Surrogate-model predictions

Q: What does ML-predicted r²SCAN+rVV10 give for P6_3/mmc La(0001) grown on I-42d SiO2(101) (remark: this method failed a lab check: work of separation)?
A: The ideal work of separation is 2.71 J/m^2.

Q: What does ML-predicted r²SCAN+rVV10 give for Im-3m K(100) grown on Fm-3m CeO2(110) (remark: this method failed a lab check: work of separation)?
A: The ideal work of separation is 0.82 J/m^2.

Task: estimate the ML-predicted r²SCAN+rVV10 result for I-42d AgInS2(110) grown on P6_3/mmc InSe(0001).
Answer: ideal work of separation 0.22 J/m^2

Task: estimate the ML-predicted r²SCAN+rVV10 result for the Ir(111)/ZnTiO3(10−14) interface (remark: this method failed a lab check: a work of adhesion's change between two substrates).
Answer: ideal work of separation 1.44 J/m^2

Task: estimate the ML-predicted r²SCAN+rVV10 result for P6/mmm YCu5(0001) on Fm-3m Ni(100).
Answer: ideal work of separation 4.25 J/m^2

Q: What does ML-predicted r²SCAN+rVV10 give for Cmcm Hf3AlN(001) grown on P2_1/c MoO2(100)?
A: The ideal work of separation is 2.81 J/m^2.

Q: What does ML-predicted r²SCAN+rVV10 give for P21/c MoO2(10-1) on R-3m Ti5Al2C3(0001)?
A: The ideal work of separation is 4.2 J/m^2.

Task: estimate the ML-predicted r²SCAN+rVV10 result for P-3m1 SrMg2N2(10-11) grown on P4_2/nmc ZrO2(001).
Answer: ideal work of separation 1.06 J/m^2

Task: estimate the ML-predicted r²SCAN+rVV10 result for Pm-3m HfRu(111) grown on Fm-3m HgF2(111) (remark: this method failed a lab check: work of separation).
Answer: ideal work of separation 3.61 J/m^2

Q: What does ML-predicted r²SCAN+rVV10 give for P6_3/mmc Nb2GaC(0001) grown on Cmcm YSi(111)?
A: The ideal work of separation is 3.21 J/m^2.

Q: What does ML-predicted r²SCAN+rVV10 give for Im-3m Ta(110) grown on R-3m Sr3V2O8(01-12) (remark: this method failed a lab check: work of separation)?
A: The ideal work of separation is 1.36 J/m^2.

Task: estimate the ML-predicted r²SCAN+rVV10 result for I4/mmm OsAl2(101) grown on R-3m KErTe2(0001).
Answer: ideal work of separation 0.34 J/m^2